Compound  Symmetry  System  Method  Remark  Result
a-HfO2 with a PbRe metal gate  -  -  ML-r2SCAN  a learned potential made the glass  unrelaxed work of separation 0.2 J/m²
HfMo2 on CdZnTe2(001)  -  -  ML-r2SCAN  -  interface energy 0.8 J/m²
Ba3ScSe7  Imm2  -  ML-r2SCAN+rVV10  -  mean lattice thermal conductivity with one isotope of each element at 300 K by the Boltzmann equation in r2SCAN 1.2 W/(m K)
Cd3MnTe4  P-1  -  ML-r2SCAN+rVV10  without LO-TO splitting  top optical phonon 179 cm⁻¹
Ni3TiO5 (20-1)  P21/c  -  ML-r2SCAN+U  -  surface energy 1.3 J/m²
Pm-3m CuAu3(110)/Fm-3m Cu(110), coincidence cell 4  -  -  ML-r2SCAN+rVV10  this method failed a lab check  work of separation 3.3 J/m²
Sn(100)/ML PtTe2  -  -  ML-r2SCAN+rVV10  -  unrelaxed work of separation 0.5 J/m²
LuYMgSnO6 (010)  P-1  -  ML-r2SCAN  -  surface energy 1.5 J/m²
In2SiO5  Pbcm  -  ML-r2SCAN  -  electronic permittivity 3.5
Cmcm NaAlF4(010) on I-42m Ag2BaGeS4(001)  -  -  ML-r2SCAN+rVV10 with HSE06 band edges  -  valence offset (film less substrate) -4.8 eV
AcPt2In4  Pnma  (011) surface  ML-r2SCAN  -  work function 3.4 eV
CsLiZrSe3  P21/m  neutral Se vacancy defect (Vac_Se), Se-rich chemical potentials  ML-r2SCAN+rVV10  -  defect formation energy 3.7 eV
PtSn on AlGaN2(0001)  -  -  ML-r2SCAN with HSE06 band edges  this method failed a lab check  electron barrier 1.9 eV
I41/amd CaCrO4(100) on Pm-3m SrZrO3(110)  -  -  ML-r2SCAN+rVV10  this method failed a lab check  work of separation 1.3 J/m²
Al2MoO6  Pbcm  -  ML-HSE06  -  electronic permittivity 4.5
CaZrV2O8  I-4m2  -  ML-r2SCAN  -  shear modulus 58 GPa
cubic diamond (C)  -  interstitial H (H_i)  ML-HSE06  further charges may be stable  transition level above valence band (+1/0) 1.4 eV
KSbP2Se6  P21  -  ML-r2SCAN  -  estimated band gap 2.0 eV
Ba29Nd2O32  C2/m  -  ML-HSE06  4f levels left out  estimated band gap 3.5 eV
La3Ag8Ga3  C2/m  -  ML-r2SCAN  -  plasma frequency 3.2 eV
Cu(111)/ML WS2  -  -  ML-r2SCAN+rVV10  -  unrelaxed work of separation 0.8 J/m²
Pt2Te3/Si(001) contact, with Ag segregation  -  -  ML-r2SCAN with HSE06 band edges  this method failed a lab check  electron barrier 0.6 eV
amorphous Al42P38Na20 oxide  -  -  ML-r2SCAN  a learned potential made the glass  static dielectric constant 5.7
glassy AlSiBMgON (19.4 at.% Al, 7.7 at.% Si, 7.3 at.% B, 6.1 at.% Mg, 56 at.% O and 3.6 at.% N)  -  -  ML-r2SCAN with HSE06's shift  a learned potential made the glass; this method failed a lab check  estimated Tauc gap 5.8 eV
Pr16Pa4V5N15  P21/c  neutral N vacancy, N-rich  ML-r2SCAN+rVV10  -  defect formation energy 3.8 eV
interface of BaTiO3 with LaScO3, strained to NdScO3 (001)  -  -  an ML model of a dielectric-dependent hybrid + SOC  this method failed a lab check  hole barrier from the first layer into the second 0.3 eV
Pa-3 PdAs2(100) on Fm-3m TaC(100)  -  -  ML-r2SCAN+rVV10  this method failed a lab check  work of separation 1.4 J/m²
Y8FeNi7Bi8  F-43m  -  ML-r2SCAN  -  plasma frequency 1.3 eV
CoTe  P42/mmc  (001) surface, from the bulk band edges  ML-r2SCAN  -  ionization potential 4.7 eV
P-3m1 CaZn2As2(0001)/Pnma YAlO3(001) heterointerface  -  -  ML-r2SCAN+rVV10 with HSE06 band edges  -  valence offset (film less substrate) 3.8 eV
CsYMnSe3  Cmcm  -  ML-r2SCAN+rVV10  without LO-TO splitting  top optical phonon 256 cm⁻¹
walstromite (BaCa2Si3O9)  -  K replacing Ba (K_Ba)  ML-DD-RSH-CAM  further charges may be stable  transition level above valence band (+1/0) 1.4 eV